Estimated by a model fitted to DFT

{"compound": "Re(0001) on TiB(101) (FeB structure)", "method": "ML-estimated r²SCAN+rVV10", "remark": "this method has passed no lab check, and failed one on pairs that react", "separation work [J/m2]": 4.54}
{"compound": "CrB4(001) on top of InSe(0001) (P63/mmc)", "method": "ML-estimated r²SCAN+rVV10", "remark": "this method failed a lab check: work of separation", "ideal work of separation (W_sep) [J/m2]": 0.85}